Q: What does an ML model of a dielectric-dependent hybrid + SOC give for the junction between AgNbO3 and PbTi0.25Hf0.75O3 on a (001) KTa0.5Nb0.5O3 substrate (remark: this method failed a lab check)?
A: The VBO (AgNbO3 − PbHf0.75Ti0.25O3) is -0.13 eV.